Surrogate-model predictions

crystal, symmetry, system, method, binding energy (positive if they attract) (between neutral defects) [eV]
HfO2 (hafnium oxide), Pca21, (Sc_Hf–W_Hf) defect complex, surrogate HSE06 hybrid DFT, 3